Surrogate-model predictions

Pm-3m YPd3(100) on Fm-3m SnF3(100) by ML-estimated r2SCAN+rVV10 (remark: this method failed a lab check: work of separation) → separation work 2.58 J/m2
hexagonal V$_2$AlC (10$\bar{1}$0)/hexagonal Hf (0001) interface by ML-estimated r2SCAN+rVV10 → separation work 3.02 J/m2
Pm-3m SrTiO3(100) on F-43m AlAs(110) by ML-estimated r2SCAN+rVV10 → separation work 1.03 J/m2
NiAl(110) on RuB2(110) (ruthenium diboride structure) by ML-estimated r2SCAN+rVV10 (remark: this method has passed no lab check, and failed one on pairs that react) → ideal work of separation (W$_{sep}$) 3.49 J/m2
hexagonal Ti$_3$SiC$_2$ (0001)/cubic HfB$_{12}$ (111) interface by ML-estimated r2SCAN+rVV10 → separation work 8.48 J/m2
cubic TiIr$_3$ (111)/cubic LaPt$_2$ (111) interface by ML-estimated r2SCAN+rVV10 → separation work 4 J/m2
cubic GeTe (110)/cubic CdSe (110) interface by ML-estimated r2SCAN+rVV10 → separation work 0.65 J/m2
tetragonal YB$_4$ (001)/hexagonal Nb$_3$Se$_4$ (10$\bar{1}$0) interface by ML-estimated r2SCAN+rVV10 → separation work 2.07 J/m2